These calculated values have been blurred a little, so none is exact

* diamond cubic Si, complex of In on the Si site and a Pt atom occupying a Si site: approximate HSE06 charge-conserving binding energy for In_Si(0) + Pt_Si(+1) → In_Si–Pt_Si(+1) 1.22 eV
* 4H-SiC [P63mc], Sc_Si substitutional defect with As substituting for Si as its nearest neighbour: approximate HSE06 fixed-charge binding energy for As_Si(+1) + Sc_Si(-1) → As_Si–Sc_Si(0) 0.06 eV
* monoclinic HfO2, nearest-neighbor pair of substitutional Sn on the Hf sublattice and Sn substituting for Hf: approximate HSE06 (remark: some electrons of Sn_Hf–Sn_Hf(-4) may be the host's own; the host may rearrange around Sn_Hf–Sn_Hf(-4)) binding energy (positive if they attract) (Sn_Hf(-2) + Sn_Hf(-2) → Sn_Hf–Sn_Hf(-4)) -0.39 eV
* α-Al2O3, Mg_Al-Zn_Al pair: approximate HSE06 energy lowering upon pairing, Mg_Al(-1) + Zn_Al(0) → Mg_Al–Zn_Al(-1) 0.24 eV
* HfZrO4 [Pc], Ta substituting for Hf paired with the O vacancy, an ordered alloy: approximate HSE06 (remark: some electrons of Ta_Hf–v_O(-5) may be the host's own; Ta_Hf–v_O(-5) may not be converged; some electrons of Ta_Hf(-4) may be the host's own) equilibrium binding energy at the conduction band's bottom 0.57 eV
* bixbyite In2O3, Ga on In's site next to a vacancy of In: approximate HSE06 (remark: the host may rearrange around Ga_In–v_In(+1); the host may rearrange around v_In(+1)) binding energy (positive if they attract) (Ga_In(0) + v_In(+1) → Ga_In–v_In(+1)) 0.47 eV
* alpha-GaN, single O atom replacing N directly beside the Be-on-Ga substitution: approximate HSE06 reaction energy gain for Be_Ga(-1) + O_N(+1) → Be_Ga–O_N(0) 0.81 eV